W(110) bonded to rutile-type GeO2(100) by ML-r²SCAN+rVV10 (remark: this method failed a lab check) -> work of separation 2.90 J/m²
olivine-type Mg2GeSe4, native Ge interstitial (Ge_{i}), under the most favorable growth conditions for the defect by ML-r²SCAN with HSE06 band edges (remark: further charges may be stable) -> formation energy with Fermi level in mid gap 2.08 eV
trigonal CaCd2P2(10-11) covered by fcc Cu(111) by ML-r²SCAN+rVV10 with HSE06 band edges (remark: this method failed a lab check) -> electron barrier 0.67 eV
amorphous SiO2/HfO2 with a mixed-oxide dipole layer (75% Y, 25% Nd) by ML-DFT-r2SCAN (remark: a learned potential made the glass; this method failed a lab check; the HfO2 is largely crystalline) -> threshold shift -0.447 V
ordered VW0.5Mo0.5 (space group P4/mmm) by ML-DFT-r2SCAN -> predicted band gap 0.00 eV
tin-germanium-tellurium-selenium glass (11 at.% Sn, 7 at.% Ge, 45 at.% Te and 37 at.% Se) by ML-r²SCAN+rVV10 (remark: a learned potential made the glass) -> Young's modulus 18.4 GPa
CsKY2Cu4I8O2 (space group P-1) by ML-DFT-HSE06 -> electronic permittivity 3.97
Si2Ge3Sb6TeRu (space group P21) by ML-DFT-HSE06 -> predicted band gap 0.70 eV
La2Ir3AgGe4 (space group P-4m2) by ML-DFT-r2SCAN -> plasma frequency 3.89 eV
Sc6Nb3C8 (space group Pnnm) by ML-DFT-r2SCAN -> resistivity at 300 K 77 μΩ cm
amorphous Ti97Lu3 oxynitride with 39% N by ML-r²SCAN with HSE06's shift (remark: a learned potential made the glass; this method failed a lab check) -> predicted Tauc gap 3.00 eV
Nb (space group Im-3m), dilute Sb solute by ML-DFT-r2SCAN -> heat of solution from its element -1.06 eV
iron-tantalum-nickel-boron glass (59 at.% Fe, 11 at.% Ta, 11 at.% Ni and 19 at.% B) by ML-DFT-r2SCAN (remark: a learned potential made the glass; the modulus is about 15% above a fully relaxed glass's) -> Young's modulus 170 GPa
LiSi2As3 (space group Cmc21) by ML-HSE06 with spin-orbit coupling where it matters, averaged at 300 K, over all directions -> mean hole mass in HSE06 0.48 mₑ
W3Ba gate electrode on a-SiO2 by ML-DFT-r2SCAN (remark: a learned potential made the glass; this method failed a lab check) -> effective work function 2.91 eV
Cd2PdGa7 (space group P4mm) by ML-DFT-r2SCAN -> bulk modulus 69 GPa